Surrogate-model predictions

compound & method & remark & W$_{sep}$ [J/m^2] \\
\hline
TiO(20-1) grown on SnF$_{4}$(001) & estimated r2SCAN+rVV10 & this method failed a lab check: work of separation & 1.78 \\
Cmce CoGe2(201) on P63/mcm Sc5Si3(10-10) & estimated r2SCAN+rVV10 & - & 2.91 \\
Pnma SnSe(100) on R-3c GaF3(0001) & estimated r2SCAN+rVV10 & - & 0.34 \\
TiGa$_{3}$(001) grown on WS$_{2}$(0001) & estimated r2SCAN+rVV10 & this method failed a lab check: work of separation & 0.88 \\
NbGe$_{2}$(10-10) grown on CuGaTe$_{2}$(110) & estimated r2SCAN+rVV10 & this method failed a lab check: work of separation & 1.31 \\
Ir$_{2}$P(100) grown on SrPd$_{2}$(111) & estimated r2SCAN+rVV10 & - & 2.89 \\
YbPd(111) grown on Ge(111) & estimated r2SCAN+rVV10 & this method failed a lab check: work of separation & 2.47 \\
Pt$_{3}$Sn(111) on a Re-ended ReB$_{2}$(0001) substrate & estimated r2SCAN+rVV10 & this method has passed no lab check, and failed one on pairs that react & 4.41 \\
Zr$_{2}$Ni(110) grown on SiC$_{2}$N$_{4}$(111) & estimated r2SCAN+rVV10 & this method failed a lab check: work of separation & 2.36 \\
Pm-3m HoRh(100) on C2/c LiTa3O8(110) & estimated r2SCAN+rVV10 & this method failed a lab check: work of separation & 1.92 \\
Imm2 Cu2GeTe3(101) on R-3m PdCoO2(0001) & estimated r2SCAN+rVV10 & - & 2.82 \\
Co$_{2}$MnSi(110) grown on NbIr$_{3}$(100) & estimated r2SCAN+rVV10 & - & 5.19 \\
Ba$_{2}$SnO$_{4}$(001) grown on NdN(100) & estimated r2SCAN+rVV10 & - & 0.69 \\
Ba$_{3}$SnO(110) grown on Nb(110) & estimated r2SCAN+rVV10 & - & 1.2 \\
Fe(110) on a diamond-structured C(110) substrate & estimated r2SCAN+rVV10 & this method failed its lab check & 5.06 \\
TlErS$_{2}$(0001) grown on La$_{3}$TaO$_{7}$(110) & estimated r2SCAN+rVV10 & - & 0.57 \\
GdInO$_{3}$(11-20) grown on V$_{2}$Se$_{9}$(110) & estimated r2SCAN+rVV10 & - & 0.51 \\
Ti$_{3}$O(10-10) grown on ZrTe$_{2}$(0001) & estimated r2SCAN+rVV10 & - & 1.84 \\
NiSi$_{2}$(111) grown on LaSb(100) & estimated r2SCAN+rVV10 & - & 1.33 \\
Cr(110) on a WSi-ended W$_{5}$Si$_{3}$(110) substrate & estimated r2SCAN+rVV10 & this method has passed no lab check, and failed one on pairs that react & 4.61 \\
TiS$_{2}$(0001) grown on PtS(100) & estimated r2SCAN+rVV10 & - & 1.17 \\
Pm-3m YPt3(100) on Pnma LaYO3(100) & estimated r2SCAN+rVV10 & this method failed a lab check: work of separation & 1.69 \\
BaO$_{2}$(001) grown on La$_{2}$TiO$_{5}$(001) & estimated r2SCAN+rVV10 & - & 1.14 \\
KNbO$_{3}$(100) grown on NaHoS$_{2}$(10-14) & estimated r2SCAN+rVV10 & - & 0.48 \\